Estimated by a model fitted to DFT

Compound & Method & Remark & Result \\
\hline
tetragonal magnesium hydride (101) with a hcp lutetium(0001) overlayer & ML-estimated r2SCAN+rVV10 & this method failed a lab check: work of separation & work of separation (WoS) 1.85 J/m2 \\
orthorhombic ditungsten carbide (010) with a pyrite-type copper disulfide (110) overlayer & ML-estimated r2SCAN+rVV10 & - & work of separation (WoS) 3.36 J/m2 \\
hexagonal thulium(10-10) with a cubic ZrIr3(100) overlayer & ML-estimated r2SCAN+rVV10 & - & work of separation (WoS) 4.92 J/m2 \\
hexagonal potassium bismuthide (0001) with a chalcopyrite magnesium germanium arsenide (100) overlayer & ML-estimated r2SCAN+rVV10 & - & work of separation (WoS) 0.98 J/m2 \\
cubic potassium hexafluorosilicate (111) with a tetragonal scandium phosphate (100) overlayer & ML-estimated r2SCAN+rVV10 & - & work of separation (WoS) 0.3 J/m2 \\
L12 HfIr3(100) with a hcp osmium(0001) overlayer & ML-estimated r2SCAN+rVV10 & - & work of separation (WoS) 5.83 J/m2 \\
layered antiperovskite Na4OI2(001) with an anti-PbCl2-type cesium sulfide (100) overlayer & ML-estimated r2SCAN+rVV10 & - & work of separation (WoS) 0.15 J/m2 \\
I4/mmm TiAl3(001) on Fm-3m MgS(100) & ML-estimated r2SCAN+rVV10 & this method failed a lab check: work of separation & work of separation (WoS) 1.49 J/m2 \\
cubic magnesium germanide (110) with a half-Heusler yttrium platinum antimonide (100) overlayer & ML-estimated r2SCAN+rVV10 & - & work of separation (WoS) 1.46 J/m2 \\
hexagonal calcium monophosphide (10-10) with an orthorhombic barium titanate (010) overlayer & ML-estimated r2SCAN+rVV10 & - & work of separation (WoS) 1.28 J/m2 \\
cubic MgRh2O4(110) with a fcc copper(110) overlayer & ML-estimated r2SCAN+rVV10 & this method failed a lab check: work of separation & work of separation (WoS) 2.85 J/m2 \\
strontium(001)/ruthenium dioxide (110) interface & ML-estimated r2SCAN+rVV10 & this method has passed no lab check, and failed one on pairs that react & interfacial cleavage energy 3.22 J/m2 \\
hexagonal Ru7B3(10-10) with a monoclinic niobium diantimonide (10-1) overlayer & ML-estimated r2SCAN+rVV10 & - & work of separation (WoS) 2.76 J/m2 \\
monoclinic Gd3BiO3(20-1) with a bcc tungsten(111) overlayer & ML-estimated r2SCAN+rVV10 & this method failed a lab check: work of separation & work of separation (WoS) 3.11 J/m2 \\
barium(110)/N-terminated ditantalum nitride (−12−11) interface & ML-estimated r2SCAN+rVV10 & this method has passed no lab check, and failed one on pairs that react & interfacial cleavage energy 1.75 J/m2 \\
Pm-3m HoTl(110) on I4/mcm CoSn2(101) & ML-estimated r2SCAN+rVV10 & - & work of separation (WoS) 1.81 J/m2 \\
loellingite iron diarsenide (010) with an orthorhombic ruthenium diarsenide (010) overlayer & ML-estimated r2SCAN+rVV10 & - & work of separation (WoS) 3.39 J/m2 \\
trigonal hafnium disulfide (0001) with a cubic ZrRh3(111) overlayer & ML-estimated r2SCAN+rVV10 & this method failed a lab check: work of separation & work of separation (WoS) 1.7 J/m2 \\
cubic lead sulfide (100) with a bcc molybdenum(100) overlayer & ML-estimated r2SCAN+rVV10 & this method failed a lab check: work of separation & work of separation (WoS) 2.88 J/m2 \\
tetragonal Si3Ge(112) [diamond structure (110)] with a cubic HoTl(100) overlayer & ML-estimated r2SCAN+rVV10 & this method failed a lab check: work of separation & work of separation (WoS) 3.06 J/m2 \\
trigonal SrMg2Sb2(0001) with a tetragonal Pt3Ge(101) overlayer & ML-estimated r2SCAN+rVV10 & this method failed a lab check: work of separation & work of separation (WoS) 1.81 J/m2 \\
C2/m NbTe2(10-1) on P-3m1 CaMg2Bi2(10-11) & ML-estimated r2SCAN+rVV10 & this method failed a lab check: work of separation & work of separation (WoS) 0.32 J/m2 \\
L10 NbIr(110) with a fcc actinium(111) overlayer & ML-estimated r2SCAN+rVV10 & - & work of separation (WoS) 2.98 J/m2 \\
body-centered tetragonal indium(101) with a trigonal zirconium ditelluride (0001) overlayer & ML-estimated r2SCAN+rVV10 & - & work of separation (WoS) 0.5 J/m2 \\